- rhombohedral tricalcium dinitride in R-3c: ML-r2SCAN+rVV10 crystal binding energy relative to isolated atoms 4.2 eV/atom
- tetragonal Ba4Cu3AgPd4 in P4: ML-r²SCAN crystal binding energy relative to isolated atoms 3.6 eV/atom
- rhombohedral Rb4SrCl6 in R-3c: ML-r2SCAN+rVV10 crystal binding energy relative to isolated atoms 3.6 eV/atom
- orthorhombic MoFe14La in Cmmm: ML-r²SCAN crystal binding energy relative to isolated atoms 4.6 eV/atom
- SrNb2O6 in P-1: ML-r²SCAN crystal binding energy relative to isolated atoms 6.6 eV/atom
- orthorhombic Pd2Rh2S5 in Pbcn: ML-r2SCAN+rVV10 crystal binding energy relative to isolated atoms 4.5 eV/atom
- tetragonal Ba12Sn2BiAs in P4/mmm: ML-r²SCAN crystal binding energy relative to isolated atoms 2.9 eV/atom
- Lu3CoN2 in P63/mmc: ML-r²SCAN crystal binding energy relative to isolated atoms 5.9 eV/atom
- La3Rh2Si in Cmcm: ML-r²SCAN crystal binding energy relative to isolated atoms 5.4 eV/atom
- monoclinic Nd2Tb4O8(O2) in C2/c: ML-r²SCAN crystal binding energy relative to isolated atoms 6.9 eV/atom
- monoclinic Cd5Hf7Mo2N14 in C2/m: ML-r²SCAN crystal binding energy relative to isolated atoms 5.7 eV/atom
- Mo2SCl in Pmmn: ML-r2SCAN+rVV10 crystal binding energy relative to isolated atoms 4.9 eV/atom
- La6Mn5Te in C2/m: ML-r2SCAN+rVV10 crystal binding energy relative to isolated atoms 4.0 eV/atom
- monoclinic SbReS in P21/c: ML-r2SCAN+rVV10 crystal binding energy relative to isolated atoms 4.9 eV/atom
- tetragonal Sc4AuZn in P4/mcc: ML-r²SCAN crystal binding energy relative to isolated atoms 3.9 eV/atom
- monoclinic Cs8Rb2AgCu4Nb4AsS20 in C2: ML-r2SCAN+rVV10 crystal binding energy relative to isolated atoms 4.0 eV/atom
- monoclinic Al8Co2Ga in C2/m: ML-r²SCAN crystal binding energy relative to isolated atoms 3.9 eV/atom
- MgPdCr2 in Imm2: ML-r²SCAN crystal binding energy relative to isolated atoms 3.4 eV/atom
- BaLiNb11O21 in R-3m: ML-r2SCAN+rVV10 crystal binding energy relative to isolated atoms 6.9 eV/atom
- monoclinic La4PdPtCs2 in P2/m: ML-r²SCAN crystal binding energy relative to isolated atoms 3.8 eV/atom
- tetragonal Cs2PtBa2 in I4/mmm: ML-r2SCAN+rVV10 crystal binding energy relative to isolated atoms 2.8 eV/atom
- monoclinic Cs3K3GaSb2S3 in C2/m: ML-r2SCAN+rVV10 crystal binding energy relative to isolated atoms 2.9 eV/atom
- monoclinic MgMo7Al8Te16 in C2/m: ML-r2SCAN+rVV10 crystal binding energy relative to isolated atoms 4.0 eV/atom
- trigonal LaAgAu2 in P-3m1: ML-r²SCAN crystal binding energy relative to isolated atoms 4.0 eV/atom